This document contains no calculations or measurements, only machine-learned estimates of what each named method would give. Some random noise has been added.

Checked the surrogate r²SCAN interfacial segregation energy for Hf5Ge3 (Mn5Si3 type) on silicon(111) with a single Ru interstitial at the interface (remark: an idealized interface) and got -2.7 eV.
If surrogate r²SCAN is used for the H_i defect where HfSn meets germanium(001) (remark: an idealized interface), the resulting segregation energy per dopant atom is about -1.8 eV.
With the surrogate r²SCAN functional, the segregation energy (negative when the best interface site is more stable than a site inside the semiconductor) for an interface between rhenium monosilicide and silicon(111) containing C on a host lattice site (remark: an idealized interface) works out to 0.25 eV.
If surrogate r²SCAN is used for the Ni3Ge/germanium(001) heterointerface hosting a single Cl interstitial (remark: an idealized interface), the resulting interfacial dopant segregation energy is -2.4 eV.
Checked the surrogate r²SCAN interface segregation energy (referenced to the dopant inside the semiconductor, negative if the best interface site attracts it) for the palladium silicide/germanium(111) heterointerface hosting one Fe atom in an interstitial position (remark: an idealized interface) and got -1.98 eV.
For the ScNiSi (relaxed from COD 1523283)/silicon(001) heterointerface hosting interstitial S (remark: an idealized interface), we find the surrogate r²SCAN interfacial segregation energy (energy at the preferred interface site, taking the semiconductor interior as zero) to be -3.76 eV.
In this work, the best-site segregation energy for Bi at a site normally held by Si at the interface between PdSn3 and silicon(001) (remark: an idealized interface) at the surrogate r²SCAN level is -1.73 eV.
For one C atom in place of a host Si atom placed at the gallium-on-silicon(111) interface (remark: an idealized interface), surrogate r²SCAN gives the segregation energy (negative when the best interface site is more stable than a site inside the semiconductor) as -0.2 eV.
For reference, the surrogate r²SCAN interface segregation energy for an interstitial Au atom at the boundary between silicon(001) and a film of platinum digermanide (CaCl2 type) (remark: an idealized interface) is -2.0 eV.
System: an interstitial B atom at the niobium digermanide/silicon(110) interface (remark: an idealized interface); functional: surrogate r²SCAN; energy of segregation (dopant at the optimal interface site minus dopant in the semiconductor): -3.5 eV.
When amorphous SiO1.22N0.52 on silicon(001) with one Zr atom in an interstitial position at the interface (remark: an idealized interface; a learned potential made the glass) is treated with surrogate r²SCAN, the dopant segregation energy is -0.3 eV.
Note that the surrogate r²SCAN interface segregation energy (lowest-energy interface site minus semiconductor bulk site) for interstitial W at the lanthanum monogermanide (relaxed from COD 7222537)/silicon(111) interface (remark: an idealized interface) is -0.81 eV.
The surrogate r²SCAN value of the best-site segregation energy for the Er3Si5/silicon(110) interface with Sb on the Si sublattice (remark: an idealized interface) is -1.5 eV.
